Formula; Symmetry; Method; Debye temperature [K]
CuSiF6; P-1; ML-r2SCAN; 424
HfPtMg2; Cmcm; ML-r2SCAN; 256
TaCoNiZn; F-43m; ML-r2SCAN; 399
Cd2GeAs4; P4/mnc; ML-r2SCAN; 230
Zn3YIn8; R3m; ML-r2SCAN; 164
Zr5TaPt5; C2/m; ML-r2SCAN; 258
Zr3Zn7RuO; R3m; ML-r2SCAN; 422
CaCu2Se2; P-3m1; ML-r2SCAN; 285